amorphous GeSbTeS (atomic ratio Ge:Sb:Te:S = 28:6:53:13) was studied in ML-r2SCAN+rVV10 (remark: a learned potential made the glass), where its formation energy equals 0.00 eV/atom.

Within ML-r2SCAN+rVV10, amorphous TiSiCN (atomic ratio Ti:Si:C:N = 15:41:30:14, mass density 2.341 g cm⁻³) (remark: a learned potential made the glass) is found to have a formation energy of -0.24 eV/atom.